Neural-network predictions (not simulated directly)

[ML-r²SCAN] ZnNi4 (space group R-3m): phonon-limited resistivity at 300 K = 5.3 μΩ cm
[ML-PBEsol] TaFe2B (space group Cmcm, orthorhombic): phonon-limited resistivity at 300 K = 66 μΩ cm
[ML-r²SCAN] Tm5Mg24Ir5Os2W5 (space group P2/m, monoclinic): phonon-limited resistivity at 300 K = 54 μΩ cm
[ML-r²SCAN] Ca2Ga3Si (space group Pmm2): phonon-limited resistivity at 300 K = 42.3 μΩ cm
[ML-r²SCAN] ScWAs3 (space group C2/m, monoclinic): phonon-limited resistivity at 300 K = 79 μΩ cm
[ML-PBEsol] Y3Ga3Cu12Ge19 (space group Pmm2, orthorhombic): phonon-limited resistivity at 300 K = 35.4 μΩ cm
[ML-r²SCAN] SrNiGe (space group Pnma, orthorhombic): phonon-limited resistivity at 300 K = 71 μΩ cm
[ML-r²SCAN] YAgIn (space group P-62m, hexagonal): phonon-limited resistivity at 300 K = 31.5 μΩ cm
[ML-r²SCAN] Gd2NiP2 (space group P6_3/mmc, hexagonal): phonon-limited resistivity at 300 K = 44.5 μΩ cm
[ML-r²SCAN] TiBeSn (space group P6_3/mmc, hexagonal): phonon-limited resistivity at 300 K = 25.9 μΩ cm
[ML-PBEsol] Ti3BeB5 (space group P-62m, hexagonal): phonon-limited resistivity at 300 K = 7.2 μΩ cm
[ML-r²SCAN] RhPt3Ga (space group P-31m): phonon-limited resistivity at 300 K = 24.2 μΩ cm